Estimated by a model fitted to DFT

Task: estimate the surrogate DFT-HSE06 result for S migration by the interstitial mechanism in ZnTe in F-43m (zinc-blende, charge +1).
Answer: migration barrier 0.76 eV